Surrogate-model predictions

| Formula | Theory | Remark | W_sep [J/m^2] |
|---|---|---|---|
| P63/mmc LaSeF(10-10) on Pm-3m BaZrO3(100) | ML-estimated r²SCAN+rVV10 | - | 0.9 |
| fcc Pb(100) covered by fcc Co(110) | ML-estimated r²SCAN+rVV10 | - | 2.4 |
| P63/mmc Ti(10-10) on I4/m Zr5Te4(110) | ML-estimated r²SCAN+rVV10 | - | 2.3 |
| orthorhombic La₂TiO₅(001) covered by α-Al(110) | ML-estimated r²SCAN+rVV10 | this method failed a lab check: work of separation | 1.6 |
| P-3m1 ZrSe2(0001) on R3m MoS2(0001) | ML-estimated r²SCAN+rVV10 | - | 0.3 |
| trigonal Sm₂O₂Se(011̄1) covered by spinel MgIn₂S₄(100) | ML-estimated r²SCAN+rVV10 | - | 0.6 |
| tetragonal BaS₃(100) covered by cubic InP(111)B | ML-estimated r²SCAN+rVV10 | - | 1.3 |
| AuCu3-type TmIn₃(100) covered by orthorhombic HfSi(001) | ML-estimated r²SCAN+rVV10 | - | 2.1 |
| Im-3m Li(100) on C2/c LuNbO4(110) | ML-estimated r²SCAN+rVV10 | this method failed a lab check: work of separation | 1.3 |
| cubic ZrN(100) covered by hcp Er(101̄1) | ML-estimated r²SCAN+rVV10 | - | 2.4 |
| C40 NbGe₂(101̄0) covered by monoclinic TaSb₂(101̄) | ML-estimated r²SCAN+rVV10 | - | 1.5 |
| monoclinic Pb₂O₃(102̄) covered by hexagonal BaNiO₃(101̄0) | ML-estimated r²SCAN+rVV10 | - | 0.7 |
| zinc-blende ZnTe(100) covered by chalcopyrite CuAlTe₂(001) | ML-estimated r²SCAN+rVV10 | - | 2.1 |
| α-V₃S(100) covered by cubic NbC(100) | ML-estimated r²SCAN+rVV10 | - | 3.5 |
| C49 ZrSi₂(010) covered by hexagonal Tb(0001) | ML-estimated r²SCAN+rVV10 | - | 3.6 |
| trigonal SrMg₂Sb₂(0001) covered by hexagonal LaCu₂(101̄1) | ML-estimated r²SCAN+rVV10 | this method failed a lab check: work of separation | 1.4 |